Estimated by a model fitted to DFT

Calculations on Lu_Si with a neighbouring V_Si, q = +3 in 4H-SiC with ML-r2SCAN yield a migration barrier of 4.94 eV.